Calculated results with some random noise added

monoclinic Ga2O3, single C atom replacing O next to the S_O substitutional defect by approximate HSE06 (remark: at or just beyond a band edge in HSE06) => energy of the 0/-2 transition above the valence band top 4.69 eV
Si-I, C at an interstitial site and a single C interstitial side by side by approximate HSE06 => E(0/-1) − E_VBM 1.11 eV
wurtzite AlN, Sn_Al substitution by approximate HSE06 => +1/-1 charge-state transition energy above the VBM 4.54 eV
monoclinic HfO2, Si substituting for Hf paired with an O vacancy by approximate HSE06 (remark: some electrons of Si_Hf–v_O(-4) may be the host's own) => transition level above valence band (-2/-4) 5.5 eV
bulk 2H-WSe2, chlorine replacing a selenium atom paired with a chlorine atom occupying a selenium site by approximate HSE06 (remark: Cl_Se–Cl_Se(+2) has its parts in two layers) => transition level above valence band (+2/0) 1.07 eV
crystalline InGaZnO4, with Ga and Zn ordered in rows, nearest-neighbour pair of a single F interstitial and a single Si atom replacing Ga by approximate HSE06 (remark: Si_Ga–F_i(+2) can rearrange into a lower defect; Si_Ga–F_i can rearrange into a lower defect; the host may rearrange around Si_Ga–F_i(+2)) => (+2/+1) level measured from the valence band maximum 0.3 eV
α-Al2O3, Ca_Al-H_i pair by approximate HSE06 => +2/+1 level relative to the VBM 0.31 eV
4H-SiC, B on C's site next to interstitial F by approximate HSE06 => thermodynamic +1/0 level above the valence band 0.32 eV
bulk 2H-MoS2, P_S-Ti_Mo pair by approximate HSE06 => transition level above valence band (-1/-2) 1.13 eV
SiGe, ordered as zinc blende (the real alloy is random), complex of the P-on-Ge substitution and the H interstitial at nearest-neighbour separation by approximate HSE06 (remark: at or just beyond a band edge in HSE06) => location of ε(+2/0) above the valence band edge 0.02 eV